Machine-learning estimates, not calculations

Calculations on cubic TiPtSn (110) with an orthorhombic BaNb2O6 (010) overlayer with ML-r2SCAN+rVV10 yield an ideal work of separation of 1.51 J m-2.
Calculations on Sc (0001) in contact with RhSi (001) with ML-r2SCAN+rVV10 (remark: this method has passed no lab check, and failed one on pairs that react) yield an ideal work of separation of 3.75 J m-2.
With ML-r2SCAN+rVV10, we obtain for I4/mmm Pt2Si(100) on I-42m Ag2ZnSnS4(001) (remark: this method failed a lab check: work of separation) an ideal work of separation of 1.16 J m-2.
Calculations on cubic SmRh (110) with a hexagonal NbGe2 (0001) overlayer with ML-r2SCAN+rVV10 yield an ideal work of separation of 2.94 J m-2.
With ML-r2SCAN+rVV10, we obtain for cubic ZnTe (110) with a rhombohedral SrSn2As2 (0001) overlayer (remark: this method failed a lab check: work of separation) an ideal work of separation of 0.26 J m-2.
Calculations on Pm-3m LuMg(110) on Pnma Ru2Si(010) with ML-r2SCAN+rVV10 yield an ideal work of separation of 3.87 J m-2.
With ML-r2SCAN+rVV10, we obtain for P21/m NbSe3(10-1) on R-3m NaN3(01-12) (remark: this method failed a lab check: work of separation) an ideal work of separation of 0.25 J m-2.
With ML-r2SCAN+rVV10, we obtain for cubic TmMg (100) with a hexagonal Hf (10-11) overlayer an ideal work of separation of 2.67 J m-2.